Predictions of a model fitted to DFT for materials that may not exist

compound  method  remark  effective work function [eV]
CdW gate on Al2O3, with 2 interfacial O atoms per nm²  ML-r2SCAN  a learned potential made the glass; this method failed a lab check  4.35
Al3Co on amorphous Al2O3 with 7 O/nm² between them  ML-r2SCAN  a learned potential made the glass; this method failed a lab check  3.60
Co3Pt gate on SiO2  ML-r2SCAN  a learned potential made the glass; this method failed a lab check  4.50
IrV gate on Al2O3  ML-r2SCAN  a learned potential made the glass; this method failed a lab check  4.32
GaMg on amorphous HfO2  ML-r2SCAN  a learned potential made the glass; this method failed a lab check  3.33
BaSr gate on ZrO2  ML-r2SCAN  a learned potential made the glass; this method failed a lab check  3.54
Pb3Pt gate on HfSiO4  ML-r2SCAN  a learned potential made the glass; this method failed a lab check  4.24
Ni3Sr gate on SiO2  ML-r2SCAN  a learned potential made the glass; this method failed a lab check  3.06
BeZr gate on Al2O3  ML-r2SCAN  a learned potential made the glass; this method failed a lab check  3.64
Ta3Tc gate on HfO2, with 4.5 interfacial O atoms per nm²  ML-r2SCAN  a learned potential made the glass; this method failed a lab check  3.99
largely disordered LaZn gate on Al2O3, with 7 interfacial O atoms per nm²  ML-r2SCAN  a learned potential made the glass; this method failed a lab check  3.32
crystalline Pt3ZrC4 gate on Al2O3, with 7 interfacial O atoms per nm²  ML-r2SCAN  a learned potential made the glass; this method failed a lab check  4.90